SrPd₅(101̄0) grown on PrN(100) by ML-r²SCAN+rVV10 (remark: this method failed a lab check) => separation work 2.22 J/m2
YSc3O6 in Pbcn, (001) surface, from the bulk band edges by ML-DFT-r2SCAN => valence band maximum below the vacuum level 6.32 eV
monoclinic Ca₄Al₂Si₂O₁₁ in C2, substitutional magnesium impurity at the aluminum site (Mg(Al)) by ML-r²SCAN with HSE06 band edges (remark: further charges may be stable) => acceptor ionization energy (1-/0) 1.36 eV
B(011̄2) contacted by Nb₃B₂(100) by ML-r²SCAN+rVV10 with HSE06 band edges (remark: this method failed a lab check) => ΦBn 1.23 eV
orthorhombic TiVPd₄ in Pmmm by ML-DFT-r2SCAN => bulk modulus B0 176 GPa
monolayer BiOBr on Ni(100) by ML-r²SCAN+rVV10 => unrelaxed W_sep 0.70 J/m2
amorphous In80Sn12W8 oxide by ML-r²SCAN+rVV10 (remark: a learned potential made the glass) => volumetric mass density 6.91 g/cm3
triclinic RbScZnHg₂S₅ in P1 by ML-r²SCAN+rVV10 => conduction-band effective mass 0.36 m0
non-crystalline Sn₀.₅₃Ga₀.₂₈Se₀.₁₉ by ML-r²SCAN+rVV10 (remark: a learned potential made the glass) => formation energy per atom -0.04 eV/atom
NaSr2InS4 in I-42m, In on Sr's site by ML-DFT-HSE06 (remark: further charges may be stable) => (0/1+) donor level above the valence band 2.06 eV
tetragonal RbCa₄Bi₃ in P4/mmm by ML-DFT-r2SCAN => shear modulus 11.6 GPa
AlAs₀.₈₁₂₅P₀.₁₈₇₅/ZnS₀.₁₈₇₅Se₀.₈₁₂₅ heterojunction (substrate: GaAs(001)) by ML-HSE06 + SOC (remark: this method failed a lab check) => valence band lineup (first layer measured from the second layer) 0.45 eV
monoclinic As₃(SO₄)₄ in P2₁/c by ML-r²SCAN+U => hole effective mass mh* 6.7 m0
monoclinic C₅H₅Br₃InN in P2₁/c by ML-r²SCAN+rVV10 => conduction-band effective mass 5.6 m0
La₅Si₃ on a ZnO(101̄0) substrate by ML-r²SCAN with HSE06 band edges (remark: this method failed a lab check) => ΦBn -0.30 eV
tetragonal Nb₃Fe₂₈Ge₇N₂₅ in P4₂/mmc by ML-DFT-r2SCAN => predicted bandgap 0.00 eV
Nb4VGa3 in I4/mcm by ML-DFT-r2SCAN => heat of formation -0.39 eV/atom
hexagonal Ta₅Si₃ (pentatantalum trisilicide) in P6₃/mcm by ML-DFT-r2SCAN => intrinsic resistivity at 300 K 72 uOhm cm
orthorhombic K₃Bi (potassium bismuthide) in Aem2 by ML-r²SCAN+rVV10 => bulk modulus B0 11.6 GPa
NaTaO3/LaScO3 on KTa0.5Sb0.5O3(001) by an ML model of a dielectric-dependent hybrid + SOC (remark: this method failed a lab check) => valence band lineup (first layer measured from the second layer) -0.13 eV
MgF₂(110) grown on Rh₂P(110) by ML-r²SCAN+rVV10 (remark: this method failed a lab check) => separation work 0.62 J/m2
Rh solute in Cu at 800 K by ML-DFT-r2SCAN => Gibbs free energy of grain boundary segregation -0.13 eV
monoclinic Tc₃Se₄I in P2₁/c by ML-r²SCAN+rVV10 => conduction-band effective mass 2.04 m0
MgSc₂S₄(110) contacted by PaAs₂(101) by ML-r²SCAN+rVV10 with HSE06 band edges (remark: this method failed a lab check) => ΦBn 0.40 eV